# Neural-network predictions for materials that may not exist (not calculations)

ML-r2SCAN+rVV10 run on amorphous Al69B21Ti10 oxide (remark: a learned potential made the glass) finished: per-atom formation energy = -3.1 eV per atom
ML-DD-RSH-CAM run on Ba2GeAs2 (space group P21/c), interstitial H (remark: further charges may be stable) finished: (1+/0) charge transition level above the VBM = 0.4 eV
ML-r2SCAN with HSE06 band edges run on beryllium molybdenum selenide (BeMo3Se4) (space group P-1, #2), molybdenum vacancy (VMo) (remark: further charges may be stable) finished: (0/1−) charge transition level above the VBM = 0.7 eV
ML-r2SCAN with HSE06 band edges run on Be2Sn2As3P (space group C2, #5), selenium dopant on a phosphorus site (SeP), in the growth limit that most favours this defect (remark: further charges may be stable) finished: midgap formation energy = 1.1 eV
ML-r2SCAN+rVV10 run on a-Te-Ge-In (10 at.% Ge and 9 at.% In, balance Te) (remark: a learned potential made the glass) finished: tensile modulus = 21 GPa
ML-hybrid DFT (HSE06) run on (010)-oriented BaGeB2Se6 surface (space group P1, #1), from the bulk band edges finished: ionization potential = 5.9 eV
ML-DD-RSH-CAM with spin-orbit coupling run on yttrium tin fluoride (YSnF7) (space group P21, #4) finished: predicted band gap = 11.2 eV
ML-DFT (r2SCAN) run on niobium beryllium carbide (Nb3BeC) (space group Cmcm, #63) finished: predicted band gap = 0.0 eV